CaSi on a c-BN(001) substrate was studied in ML-r2SCAN with HSE06 band edges (remark: this method failed a lab check), where its Ec − EF at the interface equals 2.84 eV.

Sc4V6Ni12Pt15 [P63/mmc] was studied in ML-r2SCAN meta-GGA, where its predicted E_gap equals 0.00 eV.

Within ML-r2SCAN meta-GGA, Cu₂GaS₃ [Imm2] is found to have a bulk modulus B of 87 GPa.

Within ML-r2SCAN+rVV10, the Mo(110)/1L MoSSe (S side down) contact is found to have an unrelaxed work of adhesion of 1.95 J/m^2.

NiCu₆Au [P4/mmm] was studied in ML-r2SCAN meta-GGA, where its formation energy from the elements equals 0.00 eV/atom.

Within ML-r2SCAN meta-GGA, Ti₃IrSi [Cmcm] is found to have a predicted E_gap of 0.00 eV.

Pt3Si on amorphous Al2O3 was studied in ML-r2SCAN meta-GGA (remark: a learned potential made the glass; this method failed a lab check), where its effective gate work function φm,eff equals 5.08 eV.

Within ML-HSE06 hybrid DFT, the (001) surface of FeVO4 [I41/a] (from the bulk band edges) is found to have a valence band maximum below the vacuum level of 8.65 eV.

Zn₂GeSiP₄ [I4̄] was studied in ML-r2SCAN meta-GGA, where its ε_inf equals 10.0.

Sr9(HTe)(OH)17 [Cm] was studied in ML-r2SCAN+rVV10, where its formation energy from the elements equals -1.91 eV/atom.

Ni₂Si₃ [P3̄m1] was studied in ML-r2SCAN meta-GGA, where its shear modulus equals 77 GPa.

Within ML-r2SCAN+rVV10 with HSE06 band edges, the Cu(111)/1L TiS₃ contact (remark: this method failed a lab check) is found to have an Ec − EF at the interface of 0.19 eV.

Within ML-r2SCAN meta-GGA, Fe₅Ir(021) surface [Cmmm] is found to have a surface energy of 2.64 J/m^2.

Within ML-r2SCAN meta-GGA, Ba₆La₂AlV₃Rh₄O₂₄ [Fm3̄m] is found to have an electron band mass of 2.10 m_0.

Within ML-r2SCAN meta-GGA, SrCaZnS₃ [P1] is found to have an isotopically pure average lattice thermal conductivity at 300 K (r2SCAN, BTE) of 1.94 W/mK.

crystalline WZrC₂/a-HfO₂ was studied in ML-r2SCAN meta-GGA (remark: a learned potential made the glass; this method failed a lab check), where its effective gate work function φm,eff equals 4.00 eV.

Ca2ZnBiAs [P21/m] was studied in ML-r2SCAN and r2SCAN+rVV10, where its total (electronic + ionic) dielectric constant equals 19.9.

NiGeO₃(011̄5) surface [R3c] was studied in ML-r2SCAN+U, where its surface energy equals 1.66 J/m^2.

barium calcium tungsten oxide (Ba₂CaWO₆) [Fm3̄m] was studied in ML-r2SCAN meta-GGA, where its hole effective mass equals 2.56 m_0.

PuH₄ [C2/m] was studied in ML-HSE06+D3, where its formation energy from the elements equals -0.39 eV/atom.

Within ML-r2SCAN+rVV10, K₂LiLuCl₆ [Fm3̄m] is found to have a hole effective mass of 1.67 m_0.

strontium dihydride (SrH₂) [P4₂/mnm] (at 300 K) was studied in ML-r2SCAN meta-GGA, where its κL (isotopically pure) equals 12.6 W/mK.

Within ML-r2SCAN meta-GGA, Mn in dilute solid solution in lanthanum metal (La) [P6₃/mmc] is found to have a solution energy referenced to the solute's elemental chemical potential of 0.63 eV.

A neutral Eu vacancy in LiEu2Zn [P4/mmm] (Eu-rich) was studied in ML-r2SCAN+rVV10, where its E_form equals 1.58 eV.

Within ML-r2SCAN meta-GGA, Ag₂MgSiS₄ [P2₁/c] is found to have a hole effective mass of 1.90 m_0.

amorphous silicon phosphorus titanium oxide (Si₀.₇₅P₀.₁₉Ti₀.₀₆O₂.₀₉₅) was studied in ML-r2SCAN with HSE06's shift (remark: a learned potential made the glass; this method failed a lab check), where its predicted Tauc band gap equals 4.93 eV.

Within ML-HSE06 + spin-orbit coupling, the GaAs₁₋ₓSbₓ (x = 0.75)–In₀.₂₅Al₀.₃₇₅Ga₀.₃₇₅As heterointerface, strained to InAs₀.₉₃₇₅P₀.₀₆₂₅ (001) (remark: this method failed a lab check) is found to have a VBM of GaAs₀.₂₅Sb₀.₇₅ relative to In₀.₂₅Al₀.₃₇₅Ga₀.₃₇₅As of 0.48 eV.

Within an ML model of a dielectric-dependent hybrid + spin-orbit coupling, β-AlGaO3/β-In0.25Ga1.75O3 on β-Al0.5Ga1.5O3(001) (remark: this method failed a lab check) is found to have a CBM of β-In₀.₂₅Ga₁.₇₅O₃ relative to β-AlGaO₃ of -1.14 eV.

Within ML-HSE06 hybrid DFT, LaWSbO6 [P-1] is found to have a total (electronic + ionic) dielectric constant of 17.8.

AlGe5 [Cmmm] was studied in ML-r2SCAN meta-GGA, where its bulk modulus B equals 67 GPa.

Within ML-r2SCAN meta-GGA, B-Hf-Ti-W amorphous alloy (27 at.% Hf, 26 at.% Ti and 12 at.% W, balance B) (remark: a learned potential made the glass) is found to have a density (d) of 10.19 g cm⁻³.

The (201) surface of MgRhGe [Pnma] was studied in ML-RPBE, where its E_ads of NH₂ (RPBE) equals -0.32 eV.